Machine-learning estimates, not calculations

Q: What does ML-predicted DFT-HSE06 give for As on Ga's site next to interstitial Na in zinc-blende GaP in F-43m (remark: shallow levels aren't counted)?
A: The (2+/1+) charge transition level below the CBM is 1.65 eV.

Task: estimate the ML-estimated DFT-r2SCAN result for V_Zn-mediated Ni_Zn diffusion in zinc-blende ZnSe in F-43m (charge state -3).
Answer: migration barrier 1.23 eV

Q: What does surrogate DFT-HSE06 give for a pair made of a potassium interstitial defect and substitutional fluorine on the sulfur site (K_i–F_S) in zinc-blende ZnS in F-43m?
A: The binding energy of the complex (energy cost of separating the pair) for F_S[1+] + K_i[1+] ⇌ (F_S–K_i)[2+] is -0.05 eV.

Q: What does ML-DFT-HSE06 give for As on Al's site next to P on Al's site in wurtzite AlN in P63mc (remark: shallow levels aren't counted)?
A: The (2+/0) charge transition level above the VBM is 3.66 eV.

Task: estimate the estimated DFT-HSE06 result for a pair made of substitutional phosphorus on the gallium site and substitutional calcium on the gallium site (P_Ga–Ca_Ga) in alpha-GaN.
Answer: binding energy of the complex (energy cost of separating the pair) for neutral defects 3.65 eV

Q: What does ML-DFT-HSE06 give for a pair made of a vacancy on the oxygen sublattice and substitutional lutetium on the aluminum site (V_O–Lu_Al) in theta-Al2O3 in C2/m (remark: shallow levels aren't counted)?
A: The (2+/0) charge transition level above the VBM is 3.37 eV.

Task: estimate the ML-estimated DFT-HSE06 result for a pair made of substitutional tellurium on the oxygen site and substitutional lithium on the hafnium site (Te_O–Li_Hf) in monoclinic HfO2.
Answer: binding energy of the complex (energy cost of separating the pair) for Li_Hf[1−] + Te_O[4+] ⇌ (Li_Hf–Te_O)[3+] 6.11 eV

Q: What does ML-estimated DFT-HSE06 give for a pair made of substitutional germanium on the zirconium site and substitutional aluminum on the zirconium site (Ge_Zr–Al_Zr) in Hf1 O4 Zr1 in Pc (an ordered alloy) (remark: shallow levels aren't counted)?
A: The (1−/3−) charge transition level above the VBM is 4.28 eV.

Q: What does ML-DFT-HSE06 give for Pd migration by the interstitial mechanism in LaAlO3 in R-3c (rhombohedral, charge 0)?
A: The migration barrier is 1.09 eV.

Q: What does surrogate DFT-HSE06 give for a pair made of substitutional zirconium on the beryllium site and substitutional carbon on the beryllium site (Zr_Be–C_Be) in wurtzite BeO in P63mc (remark: shallow levels aren't counted)?
A: The (2+/1+) charge transition level below the CBM is 3.99 eV.

Task: estimate the ML-predicted DFT-HSE06 result for a pair made of substitutional calcium on the boron site and substitutional aluminum on the boron site (Ca_B–Al_B) in hexagonal BN.
Answer: binding energy of the complex (energy cost of separating the pair) for EF at the VBM 0.99 eV

Task: estimate the estimated DFT-HSE06 result for a pair made of silicon on the carbon site and substitutional platinum on the silicon site (Si_C–Pt_Si) in 4H-SiC.
Answer: binding energy of the complex (energy cost of separating the pair) for neutral defects 1.33 eV